Surrogate-model predictions

When a Li_i interstitial beside a nitrogen vacancy in cubic BN is calculated with surrogate HSE06 (remark: shallow levels aren't counted), the +2/+1 level below the conduction band minimum is 2.94 eV.

We ran surrogate HSE06 on Ge on Si's site next to P on O's site in α-quartz SiO2 (remark: shallow levels aren't counted) and found that its +2/+1 transition level relative to the CBM (downward) is 6.47 eV.

When one Be atom in place of a host Al atom in the first coordination shell of a single Cr interstitial in wurtzite AlN is calculated with ML-estimated HSE06, the fixed-charge binding energy (q = +2) is 2.12 eV.

When substitutional Sr on the Zr site adjacent to an extra H atom between lattice sites in HfZrO4 in Pc (an ordered alloy) is calculated with estimated HSE06 (remark: shallow levels aren't counted), the ε(-1/-3) − E_V is 4.07 eV.

When the 1NN complex of the Cl interstitial with one Zr atom in place of a host Mo atom in molybdenite (MoS2) in P63/mmc is calculated with estimated HSE06, the binding energy (positive if they attract) (Fermi level at mid-gap) is 1.3 eV.

When I at a site normally held by Ge adjacent to Ti substituting for Ge in germanium is calculated with ML-estimated HSE06, the binding energy (Fermi level at the conduction band's bottom) is 0.7 eV.

When Ti at a W site beside F in place of one Se atom in 2H-WSe2 in P63/mmc is calculated with surrogate HSE06 (remark: shallow levels aren't counted), the position of the 0/-1 level above the VBM is 0.26 eV.

When Zn on interstitial sites in the 0 charge state in TiO2 in P42/mnm (rutile) is calculated with ML-estimated HSE06, the migration barrier is 0.71 eV.

We ran surrogate r2SCAN on migration of interstitial boron in HfO2 in P21/c (monoclinic, charge -1) and found that its activation energy for migration is 1.62 eV.

We ran surrogate HSE06 on the I interstitial, q = -1 in CdTe in F-43m (zinc-blende) and found that its rate-limiting migration barrier is 0.86 eV.

We ran ML-estimated HSE06 on a complex of substitutional potassium on the yttrium sublattice and nickel substituting for yttrium in cubic Y2O3 and found that its fixed-charge binding energy (q = -4) is -0.55 eV.

We ran ML-predicted HSE06 on La on O's site next to Mg on La's site in hexagonal La2O3 (remark: shallow levels aren't counted) and found that its thermodynamic 0/-1 level above the valence band is 3.9 eV.